Estimated by a model fitted to DFT

formula, symmetry, system, method, result
zinc-blende GaAs, -, B_Ga-F_As pair, estimated HSE06, binding energy with the Fermi level at the conduction band's bottom 0.44 eV
β-Ga2O3, -, interstitial H next to interstitial Li, ML-HSE06, binding energy (Fermi level at the host's own trapped hole's level) -0.23 eV
silicon, -, Ag on Si's site next to interstitial Cu, ML-predicted HSE06, binding energy associated with Ag_Si(0) + Cu_i(+1) → Ag_Si–Cu_i(+1) 0.61 eV
cuprite Cu2O, -, Ge on Cu's site next to Zn on Cu's site, ML-predicted HSE06, "complex binding energy, Ge_Cu(0) + Zn_Cu(+1) → Ge_Cu–Zn_Cu(+1) 0.22 eV"
monoclinic HfO2, -, P replacing an O atom beside B replacing a Hf atom, ML-estimated HSE06, neutral binding energy 4.22 eV
wurtzite GaN, -, Mn_Ga-Fe_i pair, ML-estimated HSE06, neutral complex dissociation energy 2.34 eV
"Hf0.5Zr0.5O2 in hafnia's polar orthorhombic form, with Hf and Zr in alternate (001) planes", -, complex of the Al-on-Hf substitution and one Na atom in place of a host Zr atom at nearest-neighbour separation, ML-estimated HSE06, charge-conserving binding energy for Al_Hf(-1) + Na_Zr(-3) → Al_Hf–Na_Zr(-4) -0.1 eV
α-Al2O3, -, Te occupying one O site paired with Ga occupying one Al site at nearest-neighbour distance, ML-predicted HSE06, binding energy (positive if they attract) (Ga_Al(0) + Te_O(+1) → Ga_Al–Te_O(+1)) 0.4 eV
wurtzite ZnO, P63mc, N substituting for O next to S replacing an O atom, estimated HSE06, binding energy when E_F lies at the conduction band's bottom -0.02 eV
beta-Si3N4, P63/m, complex of Ca replacing a Si atom and a Mg_Si substitution, surrogate HSE06, "energy lowering upon pairing, Ca_Si(0) + Mg_Si(0) → Ca_Si–Mg_Si(0) 1.92 eV"
bulk hexagonal BN, -, Br on the N site paired with a vacant B site, surrogate HSE06, neutral complex dissociation energy 8.24 eV
rhombohedral LaAlO3, R-3c, Nb on Al's site next to S on O's site, ML-predicted HSE06, charge-conserving binding energy for Nb_Al(+2) + S_O(+2) → Nb_Al–S_O(+4) -0.32 eV
monoclinic ZrO2, -, complex of the Be_Zr substitutional defect and the Y-on-Zr substitution at nearest-neighbour separation, estimated HSE06, binding energy of the -1 complex 0.93 eV
rutile SnO2, -, Mg on the Sn sublattice paired with Si substituting for Sn at nearest-neighbour distance, ML-HSE06, fixed-charge binding energy (q = 0) 0.93 eV
4H-SiC, P63mc, F on Si's site next to a vacancy of Si, ML-estimated HSE06, binding energy at E_F = the conduction band's bottom 1.29 eV
sinoite (disilicon dinitride oxide), -, Al dopant on a Si site next to the vanadium interstitial, ML-estimated DFT-HSE06, binding energy (positive if they attract) (Fermi level at mid-gap) 1.11 eV